Rough figures, taken from calculations and perturbed at random.

The approximate HSE06 result for the binding energy (positive if they attract) (between neutral defects) of the Na-Al pair (Naᵢ–Al_Si) in quartz (SiO₂) (P3₂21) is about 7.57 eV.
Approximate r²SCAN puts the transition level above valence band (+2/0) for the H-H pair (Hᵢ–Hᵢ) in antiferrodistortive SrTiO₃ (remark: sensitive to the host's soft mode; the perfect host can distort, which the reference lacks; at or just beyond a band edge in HSE06) at 2.61 eV.
In the approximate PBE0 description of Hf on Ge's site next to Y on Ge's site in α-quartz GeO2 (P3121) (remark: Hf_Ge–Y_Ge(0) is lower with its parts further apart; the host may rearrange around Hf_Ge–Y_Ge(+1); a lower state of Hf_Ge–Y_Ge(+1) may be missing), the transition level above valence band (+1/0) is about 1.6 eV.
In the case of the Sr-F pair (Sr_Zr–F_O) in m-ZrO₂, the lowest energy found relative to the nearest pair (charge -1, 3.61 Å apart) from approximate r²SCAN is 0.37 eV.
The binding energy (positive if they attract) (between neutral defects) that approximate HSE06 assigns to the Sn-N pair (Sn_Si–N_Si) in Si is 0.53 eV.
Note that the approximate HSE06 + SOC hole barrier from the first layer into the second for the junction between CdS₀.₇₅Te₀.₂₅ and In₀.₉₃₇₅Al₀.₀₆₂₅As₀.₆₈₇₅P₀.₃₁₂₅ on a (110) GaSb substrate is -0.6 eV.
In the approximate HSE06 description of C on Al's site next to Zn on Al's site in alpha-Al2O3 (R-3c), the binding energy (positive if they attract) (C_Al(+2) + Zn_Al(+1) → C_Al–Zn_Al(+3)) is 0.59 eV.
Using approximate HSE06, we find that the binding energy (positive if they attract) (between neutral defects) for the Mg-Hf pair (Mg_Ga–Hf_Ga) in β-Ga₂O₃ is 3.84 eV.
Question: For the junction between Ba₀.₅Sr₀.₅HfO₃ and LaAl₀.₅Y₀.₅O₃ on a (001) Ba₀.₅Sr₀.₅HfO₃ substrate, what is the hole barrier from the first layer into the second in approximate dielectric-dependent hybrid + SOC? Answer: about -0.41 eV.
Our approximate HSE06 + SOC estimate of the hole barrier from the first layer into the second for the junction between Si₀.₁₅₆₂₅Ge₀.₈₄₃₇₅ and Si₀.₉₀₆₂₅Sn₀.₀₉₃₇₅ on a (001) Ge substrate is 0.4 eV.
Result for a GeBi₂Te₄/Cu₂WS₄ van der Waals heterostructure (remark: this method failed a lab check: barrier for holes), approximate r2SCAN+rVV10 with HSE06 band edges level, hole barrier from the lower sheet into the upper: about -1.4 eV.
